Values estimated by a neural network for real and hypothetical materials (not first-principles results)

Task: estimate the ML model of the study of a defect (r²SCAN, against HSE06's band edges) result for interstitial Ge in Ca8Si15I4N28 in P-1 (remark: further charges may be stable).
Answer: ΔHf of the defect at EF = E_VBM + Eg/2 in its most favorable growth limit 3.9 eV

Task: estimate the ML-r²SCAN with HSE06 band edges result for a vacant carbon site in C₁₂H₁₄CaN₈ in P2₁/c, #14 (in the growth limit that most favours this defect) (remark: further charges may be stable).
Answer: formation energy with the Fermi level at midgap 0.9 eV

Task: estimate the ML-r2SCAN result for Ra₂CdCu₂HgO₆ in P4/mmm, #123.
Answer: hole effective mass mh* 0.6 mₑ

Task: estimate the ML-HSE06 + spin-orbit coupling result for the AlSb₀.₂₅As₀.₇₅/Ga₀.₃₇₅In₀.₆₂₅As interface on a (110) InAs substrate (remark: this method failed a lab check).
Answer: Ev(AlAs₀.₇₅Sb₀.₂₅) - Ev(In₀.₆₂₅Ga₀.₃₇₅As) -0.1 eV

Task: estimate the ML-r2SCAN result for the (111) surface of Li3GdN2 in Ia-3.
Answer: E_vac − E_VBM 2.4 eV

Task: estimate the ML-r²SCAN+rVV10 result for the Rh(111)/WSi₂(101) interface (remark: this method failed a lab check).
Answer: work of separation (WoS) 4.8 J/m^2

Task: estimate the ML-r²SCAN+rVV10 result for Cs₄Na₃CaSbTe₃ in P2₁/m, #11.
Answer: predicted Eg 1.9 eV

Task: estimate the ML-HSE06 result for Li on Sr's site in SrZnF4 in I41/a (remark: further charges may be stable).
Answer: transition level ε(0/+1) measured from the VBM 0.5 eV